Estimated by a model fitted to DFT

According to ML-predicted HSE06, F on N's site next to Sn on Ga's site in wurtzite GaN has a neutral binding energy of 1.11 eV.
According to estimated HSE06, Cu on Hf's site next to interstitial Ni in monoclinic HfO2 (remark: shallow levels aren't counted) has a transition level above valence band (-1/-2) of 3.15 eV.
At the ML-predicted HSE06 level, one Zn atom in place of a host In atom and Na occupying one In site on neighbouring sites in bixbyite In2O3 (Ia-3) shows a binding energy (positive if they attract) (Na_In(-2) + Zn_In(-1) → Na_In–Zn_In(-3)) of -0.69 eV.
According to surrogate HSE06, the 1NN complex of S occupying one N site with an extra K atom between lattice sites in wurtzite AlN has a binding energy (Fermi level at mid-gap) of -0.51 eV.
According to estimated r2SCAN, the Ti_Si-V_Si pair with charge +1 in SiC (F-43m) (3C) has a diffusion barrier of 6.09 eV.
At the estimated HSE06 level, the B_Si-Te_O complex in α-quartz SiO2 (remark: shallow levels aren't counted) shows a location of ε(0/-1) above the valence band edge of 3.96 eV.
According to estimated HSE06, a Ni interstitial beside C substituting for B in cubic BN has a pair binding energy (C_B(+1) + Ni_i(+1) → C_B–Ni_i(+2)) of -0.66 eV.
At the estimated HSE06 level, substitutional N on the O sublattice beside Be replacing a Ga atom in crystalline InGaZnO4, with Ga and Zn ordered in rows shows a binding energy for all-neutral constituents of 0.53 eV.
At the estimated HSE06 level, Re on Be's site next to interstitial Ni in wurtzite BeO shows a charge-conserving binding energy for Re_Be(+3) + Ni_i(+2) → Re_Be–Ni_i(+5) of -3.6 eV.
According to estimated HSE06, the nearest-neighbour configuration of the Si_O substitutional defect and the P-on-Ga substitution in β-Ga2O3 has a binding energy (attraction positive) for P_Ga(+2) + Si_O(-1) → P_Ga–Si_O(+1) of 1.91 eV.
According to surrogate HSE06, a complex of Ta substituting for Sn and Y in place of one Sn atom in rutile SnO2 has a defect-pair binding energy for Ta_Sn(+1) + Y_Sn(-1) → Ta_Sn–Y_Sn(0) of 0.74 eV.
According to surrogate HSE06, one I atom in place of a host S atom with the Nb-on-Mo substitution as its nearest neighbour in 2H-MoS2 has a binding energy for all-neutral constituents of 2.01 eV.
According to ML-estimated HSE06, Mo at a Ca site beside Mg replacing a Ca atom in fluorite CaF2 has a binding energy (positive if they attract) (Fermi level at the conduction band's bottom) of 0.18 eV.
According to ML-predicted HSE06, C on Zn's site next to interstitial N in zinc-blende ZnTe has a stabilization energy of the pair in C_Zn(0) + N_i(-1) → C_Zn–N_i(-1) of 1.08 eV.
At the ML-estimated HSE06 level, a K_i interstitial beside a Si vacancy in zircon-type HfSiO4 (remark: shallow levels aren't counted) shows a ε(+1/0) above the valence band maximum of 1.64 eV.
According to ML-estimated HSE06, a nearest-neighbor pair of Ti at a Ga site and Sn at a Ga site in zinc-blende GaAs has a E_B (neutral) of 0.01 eV.
At the ML-HSE06 level, Hf on Ge's site next to interstitial H in germanium (remark: shallow levels aren't counted) shows a location of ε(+1/-1) above the valence band edge of 0.36 eV.
At the estimated HSE06 level, Si-site Se with an adjacent Si vacancy in charge state -2 in Si (diamond-cubic) shows a kinetic barrier to long-range diffusion of 1.76 eV.
At the ML-HSE level, Na on Zr's site next to interstitial vanadium (V, which isn't a vacancy) in monoclinic ZrO2 (P21/c) shows a binding energy (positive if they attract) (Fermi level at the host's own trapped hole's level) of 0.37 eV.
According to surrogate HSE06, a Sn_Al substitution beside Sc substituting for Al in alpha-Al2O3 (R-3c) (remark: shallow levels aren't counted) has a transition level for +1/-1 relative to the VBM of 5.67 eV.
According to ML-predicted HSE06, the As_O–V_O complex in the -1 charge state in Y2O3 (Ia-3) (bixbyite) has a diffusion barrier of 2.91 eV.
At the ML-estimated HSE06 level, the K_B-Mg_B complex in c-BAs shows a complex binding energy with E_F at the valence band's top of 0.93 eV.
According to ML-HSE06, the C_Ge-Si_Ge complex in rutile GeO2 (remark: shallow levels aren't counted) has a transition level for +1/0 relative to the VBM of 0.38 eV.
According to ML-HSE06, substitutional La on the Zn site and the F-on-O substitution on neighbouring sites in wurtzite ZnO (P63mc) (remark: shallow levels aren't counted) has a location of ε(+2/0) above the valence band edge of 2.5 eV.
At the ML-predicted HSE06 level, the Al_Ga-Sn_In complex in In0.5Ga0.5As, with In and Ga in alternate (001) planes (the real alloy is mostly random) shows a neutral complex dissociation energy of -0.02 eV.
At the surrogate HSE06 level, the 0 state of interstitial Sn atoms in Si2N2O (Cmc21) (orthorhombic) shows a migration barrier of 0.85 eV.
At the ML-estimated r2SCAN level, Pd migration by the vacancy mechanism in TiC (Fm-3m) (rock-salt, on C's site, paired with a vacancy of C) shows a migration energy of 4.41 eV.
According to surrogate HSE06, the -2 state of C substituting Sc and migrating via a Sc vacancy in Sc2O3 (bixbyite) has a hopping barrier for long-range diffusion of 2.68 eV.